In place of calculations or measurements, all entries below give a machine-learned model's estimate of what the named method would yield. Some random noise has been added.

Using surrogate DFT-HSE06, we find that the binding energy of the complex for neutral pair from neutral constituents (positive = bound) for Cu on Si's site next to Mg on Si's site in diamond cubic Si (Fd-3m) is 1.44 eV.
Applied to the O_i defect at the interface between YB2 (relaxed from COD 1510853) and Si(001) (remark: an idealized interface), surrogate DFT-r2SCAN gives the interface segregation energy (referenced to the dopant inside the semiconductor, negative if the best interface site attracts it) as -1.70 eV.
The energy of segregation (dopant at the optimal interface site minus dopant in the semiconductor) for Pt at an interstitial site at the interface between In and Si(110) (remark: an idealized interface), according to surrogate DFT-r2SCAN, is -2.69 eV.
The table lists the surrogate DFT-r2SCAN work of separation (relaxed separated slabs minus the joined interface, per unit area, with the impurity on its preferred side) for In(101) in contact with VSi-terminated V3Si(001) (A15 structure) across an interface containing C impurities at 1.2e15 cm⁻² (remark: not checked against measurements) as 0.58 J/m².
For Pd(001) bonded to ZrO2(-111) (baddeleyite structure) with 1 ML of B in between (remark: not checked against measurements), we find the surrogate DFT-r2SCAN work of adhesion (energy per area to part the interface into relaxed surfaces, leaving the impurity where the energy is lower) to be about 1.1 J/m².
The segregation energy (final minus initial energy as the dopant leaves the semiconductor interior for the best interface site) obtained with surrogate DFT-r2SCAN for an interface between Sr5Si3 and SiGe(001) containing B substituting for Si (remark: an idealized interface) is -0.50 eV.
Density functional theory with surrogate DFT-r2SCAN puts the segregation energy (dopant energy at the best interface site minus that inside the semiconductor) for Zn at an interstitial site at the junction of a-Al2Ti2O7 and Si(001) (remark: an idealized interface; a learned potential made the glass) at -0.7 eV.
For a single H interstitial at the NiGe/Si(001) interface (remark: an idealized interface), we find the surrogate DFT-r2SCAN interface segregation energy to be about -1.0 eV.
The surrogate r2SCAN+rVV10 value of the work of separation (relaxed, with the impurity staying on whichever surface gives the lower energy) for Ca(111) on Ti-terminated Ti2AlC(0001) (211 MAX structure) with Mn at 0.29 monolayer coverage between them (remark: this method has passed no lab check, and failed one on pairs that react) is 2.1 J/m².
Surrogate DFT-HSE06 puts the E_b for neutral defects (energy released on pairing) for the hydrogen–gold complex (H_P–Au_i) in InP at 1.90 eV.
Evaluating the interfacial work of separation (both surfaces relaxed, impurity retained by the one that binds it more strongly) for Al(001) deposited over 11.4 atoms of O per square nanometre on MgO(001) (rock salt structure) (remark: not checked against measurements) with surrogate DFT-r2SCAN gives about 0.7 J/m².
Using surrogate DFT-HSE06, we find that the binding energy of the complex (neutral pair from neutral constituents, > 0 is attractive) for an Ag interstitial defect adjacent to a Se substitutional (Agᵢ–Se_Si) in silicon is 0.43 eV.
Using surrogate DFT-HSE06, we find that the E_bind (> 0 is attractive) for neutral pair from neutral constituents for Bi on P's site next to Zn on Ga's site in zinc-blende GaP (F-43m) is 0.48 eV.
The E_bind (positive if bound) for neutral pair from neutral constituents for substitutional Cd on the Ge site paired with substitutional Se on the O site in α-quartz GeO2 (P3121, trigonal), according to surrogate DFT-HSE06, is 2.85 eV.
For a single GaBe3V defect in Ge, the cluster binding energy (isolated neutral vacancy and dopants minus the neutral cluster) expected from surrogate DFT-HSE06 is about 2.0 eV.
The surrogate r2SCAN+rVV10 functional places the work of separation (relaxed, with the impurity staying on whichever surface gives the lower energy) for a layer of Cu(111) on a substrate of V2O5(001) (shcherbinaite structure) with 9.8 atoms/nm² of Al sandwiched between them (remark: this method failed a lab check: a work of adhesion's change between two substrates) at 2.1 J/m².
